Predictions of a model fitted to DFT for real and hypothetical materials

C₁₂H₈CdBr₂O₅ in P1̄ | ML-HSE06 hybrid DFT | predicted VBM–CBM gap: 3.96 eV
MgSnN2 in Fd-3m | ML-DD-RSH-CAM with spin-orbit coupling | predicted VBM–CBM gap: 3.38 eV
Cs₂MgTe₂ (cesium magnesium telluride) in Cmc2₁ | ML-DD-r²SCANH with spin-orbit coupling | predicted VBM–CBM gap: 3.32 eV
Ca3Y3Ge4As4Pd14 in R3m | ML-HSE06 hybrid DFT | predicted VBM–CBM gap: 0.00 eV
Ra2LuTaO6 in P-1 | ML-GW (G₀W₀@r²SCAN) | predicted VBM–CBM gap: 5.44 eV
CsKCr2Sb2O9 in Pnma | ML-HSE06 hybrid DFT | predicted VBM–CBM gap: 3.47 eV
GaBe₆Pa₃Sc₃O₁₉ in R3 | ML-HSE06 hybrid DFT | predicted VBM–CBM gap: 1.66 eV
Be₇CaAsCN₃ in P4/mmm | ML-HSE06 hybrid DFT | predicted VBM–CBM gap: 1.76 eV